A fitted model's guesses

[ML-r2SCAN+rVV10 with HSE06 band edges] P3_121 BeF2(10-10)/P2_1/c La2SiO5(100) heterointerface: hole barrier from BeF2 into La2SiO5 = -3.9 eV
[ML-r2SCAN] largely disordered La3Hf–a-HfO2 interface, with 7 O/nm² at the interface (remark: a learned potential made the glass; this method failed a lab check): WF_eff = 3.3 eV